# Learned estimates of DFT results for materials that may not exist

We ran ML-r2SCAN meta-GGA on Fr2CaCl4 (space group I4/mmm) and found that its shear modulus G is 8.5 GPa.
When a Sc2Pt/6H-SiC(000-1) Schottky contact is calculated with ML-r2SCAN with HSE06 band edges (remark: this method failed a lab check), the electron barrier height is 1.00 eV.